{"compound": "Cu5TeMoO10", "space_group": "R3", "system": "at 300 K", "method": "ML-r2SCAN+U", "κL,c [W m-1 K-1]": 1.6}
{"compound": "K2Pt3Se4", "space_group": "#72", "system": "absolute temperature 300 K", "method": "ML-r2SCAN+rVV10", "κL,c [W m-1 K-1]": 0.4}
{"compound": "Ra2Pa2O7", "space_group": "#63", "system": "absolute temperature 300 K", "method": "ML-r2SCAN meta-GGA", "κL,c [W m-1 K-1]": 1.9}
{"compound": "C10H8N4O2", "space_group": "#2", "system": "absolute temperature 300 K", "method": "ML-r2SCAN meta-GGA", "κL,c [W m-1 K-1]": 3.3}
{"compound": "Cs3BaGa3AgSb7", "space_group": "#2", "system": "absolute temperature 300 K", "method": "ML-r2SCAN+rVV10", "κL,c [W m-1 K-1]": 0.5}
{"compound": "AgScP2S7", "space_group": "C2", "system": "at 300 K", "method": "ML-r2SCAN meta-GGA", "κL,c [W m-1 K-1]": 0.6}
{"compound": "CaZnS2", "space_group": "#62", "system": "absolute temperature 300 K", "method": "ML-r2SCAN meta-GGA", "κL,c [W m-1 K-1]": 1.3}
{"compound": "Cs2GeS3", "space_group": "#1", "system": "absolute temperature 300 K", "method": "ML-r2SCAN+rVV10", "κL,c [W m-1 K-1]": 0.4}
{"compound": "CsLaO2", "space_group": "#166", "system": "absolute temperature 300 K", "method": "ML-r2SCAN meta-GGA", "κL,c [W m-1 K-1]": 2.3}
{"compound": "Ba3In2P4", "space_group": "#12", "system": "absolute temperature 300 K", "method": "ML-r2SCAN+rVV10", "κL,c [W m-1 K-1]": 1.9}
{"compound": "AgGa2VO6", "space_group": "#15", "system": "absolute temperature 300 K", "method": "ML-r2SCAN meta-GGA", "κL,c [W m-1 K-1]": 1.5}
{"compound": "ZnAl2Se4", "space_group": "I-4", "system": "at 300 K", "method": "ML-r2SCAN meta-GGA", "κL,c [W m-1 K-1]": 11}
{"compound": "NaBaPoBr", "space_group": "#129", "system": "absolute temperature 300 K", "method": "ML-r2SCAN+rVV10", "κL,c [W m-1 K-1]": 1.1}
{"compound": "AgGaSeTe", "space_group": "#24", "system": "absolute temperature 300 K", "method": "ML-r2SCAN meta-GGA", "κL,c [W m-1 K-1]": 0.5}
{"compound": "CaCuV4O12", "space_group": "Pbcn", "system": "at 300 K", "method": "ML-r2SCAN meta-GGA", "κL,c [W m-1 K-1]": 2.1}
{"compound": "Cs2LiGaN2", "space_group": "#31", "system": "absolute temperature 300 K", "method": "ML-r2SCAN+rVV10", "κL,c [W m-1 K-1]": 1.6}
{"compound": "Cu2ZnSnSe2S2", "space_group": "#42", "system": "absolute temperature 300 K", "method": "ML-r2SCAN meta-GGA", "κL,c [W m-1 K-1]": 7}
{"compound": "Ti3CO8", "space_group": "#1", "system": "absolute temperature 300 K", "method": "ML-r2SCAN meta-GGA", "κL,c [W m-1 K-1]": 2.9}
{"compound": "Rb2HgPo", "space_group": "P-1", "system": "at 300 K", "method": "ML-r2SCAN meta-GGA", "κL,c [W m-1 K-1]": 0.4}
{"compound": "NaBa3RuO6", "space_group": "#167", "system": "absolute temperature 300 K", "method": "ML-r2SCAN meta-GGA", "κL,c [W m-1 K-1]": 5}
{"compound": "Mn2(SeO4)3", "space_group": "R-3", "system": "at 300 K", "method": "ML-r2SCAN+U", "κL,c [W m-1 K-1]": 1.4}
{"compound": "Fe2WO6", "space_group": "Pbcn", "system": "at 300 K", "method": "ML-r2SCAN+U", "κL,c [W m-1 K-1]": 6}
{"compound": "IrAsS3", "space_group": "#62", "system": "absolute temperature 300 K", "method": "ML-r2SCAN+rVV10", "κL,c [W m-1 K-1]": 2.5}
{"compound": "Cs2Mo3O9(SeO3)", "space_group": "#173", "system": "absolute temperature 300 K", "method": "ML-r2SCAN meta-GGA", "κL,c [W m-1 K-1]": 0.8}